Estimates, from a fitted model

For each compound: ML-estimated Debye temperature [kelvins]; ML-estimated volume per atom [Å³]; ML-estimated enthalpy of formation [eV/atom]
PrSiRh3 (Pm-3m, No. 221): 298, 16.28, -0.85
Sc2Mo3P6Se21: 191, 24.9, -0.56
Ba3Ir4Sn4: 188, 25.3, -0.57
Ba2CuTe0.68W0.32O6: 354, 13.70, -2.26
SrPdV: 208, 22.7, -0.25
LaGe3Pt (I4mm, No. 107): 282, 20.0, -0.78
RbZn2: 150, 28.7, -0.04
MnVP: 518, 12.32, -0.75
Li0.88Nb3O0.4N3.6 (P6_3/mcm, No. 193): 481, 10.62, -1.31
LaOs4Si12: 495, 15.00, -0.43
EuSc2In10 (P4_2/nnm, No. 134): 186, 23.8, -0.43
Tb2Se3: 239, 24.7, -2.11
ZrZnGe2Pt2: 282, 16.37, -0.76
NRhRu: 418, 11.24, 0.09
CeRhSn4: 232, 23.5, -0.63
LaPd3P: 226, 17.81, -1.01
ZnCdAsF: 248, 18.05, -1.12
VFe3Ir: 410, 12.53, -0.20
La3Sb4Rh3: 255, 23.8, -1.06
Ca2Cs2As2OF2: 214, 24.9, -2.30
Sr3Ga2Sn2: 232, 30.8, -0.61
LuNiCu4: 308, 13.86, -0.24
LaC2Pb2: 177, 22.0, 0.00
PrAl0.49Si1.51: 362, 21.4, -0.72